Estimates, from a fitted model

Columns: ML-estimated point of fusion [K]; ML-estimated Debye temperature [K]
Ga2Hg6Te8AsS3 = 858 151
Al3Rh4 = 1902 444
Nb5Sn3 = 2045 307
Fd-3m Be22B = 1729 1266
BaBi = 1361 140
SbSeCl = 664 165
P21/c BeAg2O2 = 1256 251
K2Ge(SbS3)2 = 834 199
Br3Tm = 1174 139
KBr0.28Cl0.72 = 995 210
Sr2La12VOs2F28 = 1512 276
Sr3SnI2 = 1392 176
IrF4 = 594 212
P8C = 710 291
P7NO10 = 602 338
Cs2TiAl3Br9Cl6 = 510 124
Ag4GeS4 = 936 164
Y5SnSe4 = 2277 276
LiScSe2 = 1605 302
H8PBrN4 = 493 293
CsSrCl3 = 1095 185
WGe0.252B3.948 = 2421 719
PAu = 967 185
SrLiAlN2 = 1609 573
In2Hg5S8 = 1019 156
RuBe12 = 1815 929
LiGd2ZnSb2P = 1411 245
P-1 La4Hf3O12 = 2644 429
ICl5 = 323 141
AgAsMn = 1175 226
P4/mnc K4HgI6 = 686 104